Approximate values: calculated results with some random noise added.

In approximate r²SCAN, the energy of segregation per defect associated with a Σ17(410) molybdenum grain boundary with oxygen replacing the host atom at the roomy site is -0.33 eV.
The entry for the Σ13(510) Cu GB (variant 2) with S_i in cavity 2 records the approximate r2SCAN (Ansatz, on a learned potential's structure, coarse mesh) energy of segregation per defect as about -0.93 eV.
Method: approximate r2SCAN (Ansatz, on a learned potential's structure, grain ang: 15, mesh ang: 24, relaxed ang: 11); property: energy of segregation per defect; structure: a Σ11(332) grain boundary in Ir with substitutional Cl at both the loose and tight sites; value: about -2.88 eV.
For the energy of segregation per defect for a Σ3(111) grain boundary in Cu with C in hole 2 and C in hole 3 and its roomy atom taken out and its tight atom taken out, in a 2-fold cell, the approximate r2SCAN (Ansatz, relaxing) value is -0.77 eV.
The short answer is that the approximate r2SCAN (Ansatz, relaxing) energy of segregation per defect for the second configuration of the Σ3(112) grain boundary in copper with interstitial sulfur at site 1 is -1.24 eV.
We consider a Σ11(113) grain boundary in Rh with Si in hole 1, for which the approximate r2SCAN (VASP, on a learned potential's structure, mesh ang: 32) energy of segregation per defect is about -0.50 eV.
For a Σ17(410) copper grain boundary with oxygen replacing the host atom at the roomy site, approximate r2SCAN (VASP, on a learned potential's structure, cutoff ev: 450, mesh ang: 32) gives the energy of segregation per defect as about -0.60 eV.
The short answer is that the approximate r2SCAN (Ansatz, on a learned potential's structure, coarse mesh) energy of segregation per defect for a Σ5(210) boundary in rhodium with S occupying interstice 1 and Si replacing the tightly packed host atom is about -1.0 eV.
Our approximate HSE06 (Ansatz, on a learned potential's structure, coarse mesh) estimate of the energy of segregation per defect for a Σ = 9 (114) CSL boundary in tungsten (second configuration) doped with Cl interstitially at site 2 and substitutionally at the spacious host site is about -3.40 eV.
The approximate r2SCAN (Ansatz, on a learned potential's structure, mesh ang: 32) prediction for the energy of segregation per defect of the O-doped Ru (21-30) GB (interstitial site 1) is -2.1 eV.
